These calculated values have been blurred a little, so none is exact

* HfO2 in Pca21, interstitially diffusing Al in charge state +3, polar orthorhombic: approximate HSE06 (remark: 1 of the search's elastic bands or relaxations gave no result, which could hide a lower path) migration barrier (along [0 0 1]) 2.66 eV